Estimates, from a fitted model

Columns: ML-estimated volume per atom [Å³]; ML-estimated Debye temperature [K]
PrSn2Au 24 207
SnH6V2SeOF2 12.1 293
Rb2HgSe2H4O2 19.3 159
Pd2GaZr 16.2 199
Co3Nb 12.2 460
Ru3Sc 15.0 357
CeB5SO11 11.9 485
Ag8H5SBr2F3 15.5 158
potassium tetrabromomercurate(II) (Pnma) 35 113
H14Mo6O 7.3 475
RbGdMo2O8 16.1 275
K10Si2C6O7 19.3 296
Gd10Mn3Zn3S4O20 14.2 366
LuYIn4 25 208
RuMnGe2 14.2 372